crystal & symmetry & case & functional & surface formation energy [J/m^2] \\
\hline
Mg4NiBi & C2/c & (100) surface & ML-DFT (r2SCAN) & 0.6 \\
(51-1) Pd$_{8}$Ta$_{2}$Ru surface & C2/m, monoclinic & - & ML-DFT (r2SCAN) & 1.9 \\
(10-12) Zn$_{16}$Se$_{13}$S$_{3}$ surface & P6$_{3}$/mmc, hexagonal & - & ML-DFT (r2SCAN) & 0.5 \\
(100) Al$_{17}$As$_{18}$H$_{3}$ surface & P2$_{1}$, monoclinic & - & ML-DFT (r2SCAN) & 0.6 \\
ordered NaAl₀.₅Ga₀.₅SiO₄ & Cc & (110) surface & ML-DFT (r2SCAN) & 1.2 \\
Zn3CoSb3 & Pnma & (001) surface & ML-DFT (r2SCAN) & 0.4 \\
(111) trimolybdenum silicide surface & P4$_{2}$/n, tetragonal & - & ML-r2SCAN+rVV10 & 3.1 \\
K3Rb6FeCo2F18 & Fm-3m & (111) surface & ML-r2SCAN+rVV10 & 0.4 \\
(10-17) Cd$_{8}$ZrTi$_{7}$O$_{24}$ surface & R3, rhombohedral & - & ML-DFT (r2SCAN) & 1.1 \\
(015) GaZnAu surface & Imm2, orthorhombic & - & ML-DFT (r2SCAN) & 0.8 \\
SrCaPd2Sn4 & Amm2 & (010) surface & ML-DFT (r2SCAN) & 0.8 \\
(01-12) CuNiPd$_{2}$F$_{8}$ surface & P3$_{1}$21, trigonal & - & ML-DFT (r2SCAN) & 0.5 \\